Estimates, from a fitted model

By comparison, the ML-estimated band gap of R3 RbGaGeO4 is 5.44 electron volts. Importantly, the ML-estimated volume per atom of Mg2As1.86P0.14O7 is 11.73 Å³. Short answer: ML-estimated hardness of PtSCo is 461 HV. IIRC the ML-estimated static permittivity of HfO₇Si₂Sr is around 9.5.